Estimates, from a fitted model

For each compound: ML-estimated band gap [electron volts]; ML-estimated incompressibility [GPa]; ML-estimated Debye temperature [K]; ML-estimated formation enthalpy per atom [eV/atom]; ML-estimated thermal conductivity [W/(m K)]
Ga₁.₆₄Sb₀.₃₆Te₀.₁₅ is 0.77 49.0 210 -0.12 7.9
Mo₀.₉Fe₀.₁S₂ (P6₃/mmc) is 1.61 57 320 -0.92 38.5
Sb₂SeI₂O₁₁ is 3.58 41.0 260 -0.97 2.04
Cu₄GeSe₄ is 1.08 62 240 -0.27 0.90
HgAl₄Sb₄Te is 1.37 53 230 -0.26 3.33
Sr₁.₅Ca₀.₅NiOsO₆ is 0.42 152 370 -2.14 2.07
Cu1.6Rb0.4WSe4 is 1.60 22.7 170 -0.48 1.63
ZnNi8B4O15 is 3.77 172 590 -1.82 4.87
Ho₀.₉₅Y₀.₀₅Ni₀.₉₂Sb is 0.17 98 320 -0.98 2.49
Ni₃Sn₂O₈ is 1.74 176 450 -1.48 5.4
Al0.99Hg0.01Sb0.99Te0.01 is 1.63 56 280 -0.25 20.8
InSnHSe₃ is 1.61 22.6 160 -0.38 0.89
Lu₀.₇Y₀.₃F₃ is 10.02 99 360 -4.39 2.86
InAlSb2 (I-42d) is 1.10 52 240 -0.21 7.2
Al₃B₃.₉₂GdLa₀.₀₈O₁₂ is 7.06 184 690 -3.20 6.8
Cs1.92Li0.08O is 1.75 18.0 110 -1.24 0.82